ML-r2SCAN+rVV10 gives tetragonal RuSrGe (P4/nmm) a plasma energy of 1.45 eV. ML-DFT (r2SCAN) predicts that a (20-3) slab of monoclinic Cu7Pt4Y3 (C2/m) has a workfunction of 3.92 eV. ML-r2SCAN+U gives CrSe2O5 (Pbcn) (remark: without LO-TO splitting) an ω_max(Γ) of 889 cm⁻¹. ML-r2SCAN+rVV10 with HSE06 band edges predicts that Fd-3m Fe3O4(100) on Fm-3m BaO(100) (remark: this method failed a lab check) has a barrier height ΦBn of 0.89 eV. ML-HSE06 with spin–orbit coupling predicts that a Cd0.4375Mg0.5625Te/AlSb heterostructure, strained to GaSb (001) (remark: this method failed a lab check) has a valence band offset ΔEv (positive if lower in AlSb) of -0.72 eV. ML-r2SCAN, quasi-harmonic to first order gives WGeAs (C2/m) a direction-averaged linear expansion coefficient αL(300 K) computed with the r2SCAN functional of 6.6 ppm/°C. an ML model of a dielectric-dependent hybrid with spin–orbit coupling gives a KTaO3/Ba0.5Sr0.5TiO3 heterostructure, strained to KNbO3 (001) (remark: this method failed a lab check) a conduction band offset ΔEc (positive if lower in KTaO3) of -0.11 eV. ML-DFT (r2SCAN) predicts that a (10-10) slab of trigonal PbGe2O6 (P321) has an E_surf of 1.20 J/m². ML-r2SCAN+rVV10 predicts that orthorhombic MnNa2Se2 (Ibam) has a compression modulus of 32.0 GPa. ML-r2SCANh predicts that tetragonal ordered KMgSb0.5P0.5 (P4mm) has a ΔHf of -0.78 eV atom⁻¹. ML-RPBE predicts that a (100) slab of tetragonal GaAuGeTe4 (I-4) has an Ead of H using RPBE of 0.42 eV. ML-DFT (r2SCAN) predicts that Rb2SrCaF6 (Fm-3m) has an electron effective mass m* of 0.51 m0.